Estimated by a model fitted to DFT

compound  case  method  binding energy of the complex (neutral defects, isolated defects minus complex) [eV]
diamond cubic Si  complex of an interstitial chromium atom and an interstitial vanadium atom  surrogate HSE06  1.11